Machine-learning estimates, not calculations

Task: estimate the ML-r²SCAN+rVV10 result for ZrW2(111) [Fd-3m] grown on RuO2(101) [P4_2/mnm].
Answer: ideal work of separation 5.5 J/m²

Q: What does ML-r²SCAN+rVV10 give for Pt3Sn(111) in contact with YAlO3(010) (orthorhombic perovskite type) (remark: this method failed a lab check: a work of adhesion's change between two substrates)?
A: The ideal work of separation is 2.19 J/m².